{"compound": "BAs(001)/VIr3 interface", "method": "ML-DFT (r2SCAN)", "interface energy [J/m²]": 1.48}
{"compound": "InAlP2(001)/TaPd3 interface", "method": "ML-DFT (r2SCAN)", "interface energy [J/m²]": 0.49}
{"compound": "c-BN(110)/Fe3Sn interface", "method": "ML-DFT (r2SCAN)", "interface energy [J/m²]": 4.32}
{"compound": "InGaAs2(001)/WSi2 interface", "method": "ML-DFT (r2SCAN)", "interface energy [J/m²]": 1.97}
{"compound": "ZrIr2 on SiGe(001)", "method": "ML-DFT (r2SCAN)", "interface energy [J/m²]": 0.24}
{"compound": "Ga2AsSb(001)/Y2C interface", "method": "ML-DFT (r2SCAN)", "interface energy [J/m²]": -1.65}
{"compound": "ZnS(001)/HfSn interface", "method": "ML-DFT (r2SCAN)", "interface energy [J/m²]": -0.07}
{"compound": "AlN(000-1)/La3In interface", "method": "ML-DFT (r2SCAN)", "interface energy [J/m²]": 1.09}
{"compound": "GaSb(110)/ZrGa interface", "method": "ML-DFT (r2SCAN)", "interface energy [J/m²]": 0.61}
{"compound": "β-Ga2O3(100)/Hf3Rh5 interface", "method": "ML-DFT (r2SCAN)", "interface energy [J/m²]": -0.96}
{"compound": "Si(111)/LaCu2 interface", "method": "ML-DFT (r2SCAN)", "interface energy [J/m²]": -0.52}
{"compound": "GaSb(001)/Ti3Au interface", "method": "ML-DFT (r2SCAN)", "interface energy [J/m²]": 0.42}
{"compound": "diamond(001)/AuCu interface", "method": "ML-DFT (r2SCAN)", "interface energy [J/m²]": 4.56}
{"compound": "AlAs(110)/Hf2Ga3 interface", "method": "ML-DFT (r2SCAN)", "interface energy [J/m²]": 0.99}
{"compound": "α-Ga2O3(0001)/Tb interface", "method": "ML-DFT (r2SCAN)", "interface energy [J/m²]": -6.98}
{"compound": "O-terminated diamond(001)/Ru interface", "method": "ML-DFT (r2SCAN)", "interface energy [J/m²]": 0.77}
{"compound": "In2AsP(001)/W5Si3 interface", "method": "ML-DFT (r2SCAN)", "interface energy [J/m²]": 1.34}
{"compound": "3C-SiC(110)/ScPd interface", "method": "ML-DFT (r2SCAN)", "interface energy [J/m²]": 1.47}
{"compound": "Si(110)/HfGe2 interface, with Sc segregation", "method": "ML-DFT (r2SCAN)", "interface energy [J/m²]": 0.27}
{"compound": "H-terminated diamond(001)/Yb3Si5 interface", "method": "ML-DFT (r2SCAN)", "interface energy [J/m²]": 1.65}
{"compound": "La2Ni3 on c-BN(110)", "method": "ML-DFT (r2SCAN)", "interface energy [J/m²]": 2.80}
{"compound": "AlGaSb2(001)/VNi2Ga interface", "method": "ML-DFT (r2SCAN)", "interface energy [J/m²]": 0.67}
{"compound": "RhSi on H-terminated diamond(001)", "method": "ML-DFT (r2SCAN)", "interface energy [J/m²]": 1.86}
{"compound": "Cd2SeTe(110)/ZrRuSi interface", "method": "ML-DFT (r2SCAN)", "interface energy [J/m²]": 0.72}
{"compound": "ZnS(001)/Rh2Si interface", "method": "ML-DFT (r2SCAN)", "interface energy [J/m²]": 1.39}
{"compound": "Sr5Ge3 on Ga2AsP(001)", "method": "ML-DFT (r2SCAN)", "interface energy [J/m²]": -0.57}
{"compound": "Si(111)/Y2C interface, with Te segregation", "method": "ML-DFT (r2SCAN)", "interface energy [J/m²]": -0.72}
{"compound": "AlGaN2(0001)/TiGa3 interface", "method": "ML-DFT (r2SCAN)", "interface energy [J/m²]": 0.75}
{"compound": "YGe on diamond(111)", "method": "ML-DFT (r2SCAN)", "interface energy [J/m²]": 2.97}
{"compound": "AlSb(110)/Ta5Si3 interface", "method": "ML-DFT (r2SCAN)", "interface energy [J/m²]": 1.47}
{"compound": "GaN(000-1)/Au interface", "method": "ML-DFT (r2SCAN)", "interface energy [J/m²]": 1.14}
{"compound": "AlGaSb2(001)/CaSi interface", "method": "ML-DFT (r2SCAN)", "interface energy [J/m²]": -0.24}